Predictions of a model fitted to DFT for known or invented materials (not simulated directly).

Within ML-DD-RSH-CAM, an O interstitial in iron dioxide [C2/m, no. 12] (remark: further charges may be stable) is found to have a (+/0) charge transition level above the VBM of 1.84 eV. Within ML-HSE06 + SOC, the MgSSe (Se fraction 0.8125)–In0.25Al0.75As0.5625Sb0.4375 heterointerface, strained to GaSb (001) (remark: this method failed a lab check) is found to have a barrier height for electrons going from the first layer to the second layer of -0.02 eV. ordered AgAlSe1.5S0.5 [C2, no. 5] was studied in ML-r2SCAN, where its average linear thermal expansion coefficient at 300 K equals 6.4 ppm/°C. the Sr3Mg7Pd4(010) surface [C2/m, no. 12] was studied in ML-r2SCAN, where its work function Φ equals 3.15 eV. amorphous Ga89Ti11 oxide was studied in ML-r2SCAN+rVV10 (remark: a learned potential made the glass), where its mass density equals 5.07 g/cm3. O migration by the interstitial mechanism in Mg2Ti3O8 [Pmn21] (path: the easiest) was studied in ML-r2SCAN on a learned potential's paths, where its migration energy barrier equals 0.82 eV. Within ML-r2SCAN, Zn2P2Se7 [C2/c, no. 15] is found to have an electronic contribution to the dielectric constant from r2SCAN of 6.59. Within ML-HSE06, Al2ZrN3 [P63mc, no. 186] is found to have a predicted bandgap energy of 0.00 eV.